Q: What does ML-HSE give for the (001) surface of monoclinic Cs2Ba2PuO6 [C2/m] (from the bulk band edges)?
A: The ionization potential (IP) is 2.8 eV.